The (010) surface of CoSnF7 [P-1] (from the bulk band edges) was studied in ML-r²SCAN+U+rVV10, where its valence band maximum below the vacuum level equals 10.67 eV. Within ML-r²SCAN with HSE06 band edges, C$_\text{N}$ in N$_{2}$Si$_{2}$Te [#36] (remark: further charges may be stable) is found to have an E(+1/0) - E$_{VBM}$ of 0.01 eV. DyCr2Si2 [I4/mmm] was studied in ML-DFT (r2SCAN), where its compression modulus equals 104 GPa. Within ML-r²SCAN+rVV10 with HSE06 band edges, As vacancy in Sr3As8Te3 [Pmn21] (remark: further charges may be stable) is found to have an E(0/−1) - E$_{VBM}$ of 0.53 eV. Within ML-DFT (r2SCAN), amorphous 27.7Al$_{2}$O$_{3}$-54SiO$_{2}$-18.2P$_{2}$O$_{5}$ (mol%) (remark: a learned potential made the glass) is found to have a dielectric constant κ (static) of 4.65. The (101) face of OSr$_{2}$Te [#129] (from the bulk band edges) was studied in ML-hybrid DFT (HSE06), where its valence band maximum below the vacuum level equals 4.92 eV. Os on top of diamond(100) was studied in ML-r²SCAN with HSE06 band edges (remark: this method failed a lab check), where its Schottky barrier height for electrons equals 4.43 eV. HO$_{8}$Rb$_{3}$Te$_{2}$ [#5] was studied in ML-r²SCAN, quasi-harmonic to first order, where its mean linear thermal expansion coefficient at room temperature from r2SCAN equals 25.0 ppm/°C. Within ML-DFT (r2SCAN), Ag$_{2}$LiO$_{4}$V [#7] is found to have a formation energy from the elements of -1.66 eV per atom. AlAu$_{2}$Sc [#123] was studied in ML-DFT (r2SCAN), where its unscreened plasma frequency equals 6.35 eV. LaNiSc [#63] was studied in ML-DFT (r2SCAN), where its predicted energy gap equals 0.00 eV. Ca$_{4}$O$_{34}$Sb$_{15}$Sc$_{5}$ [#146] (300 K) was studied in ML-DFT (r2SCAN), where its κ$_{L}$ (isotopically pure) equals 1.40 W m⁻¹ K⁻¹. a Zr$_{3}$Ag/a-SiO$_{2}$ gate stack was studied in ML-DFT (r2SCAN) (remark: a learned potential made the glass), where its unrelaxed interfacial separation energy per unit area equals 1.73 J m⁻². FPSrZn [#129] was studied in ML-DFT (r2SCAN) (remark: without LO-TO splitting), where its highest phonon wavenumber at q = 0 (without LO–TO splitting) equals 334 cm-1. Within ML-DFT (r2SCAN), Co$_{9}$Si$_{2}$Ti [#123] is found to have a shear modulus μ of 87 GPa. Within ML-DFT (r2SCAN), SrZr2O5 [Cmme] is found to have a shear modulus μ of 53 GPa.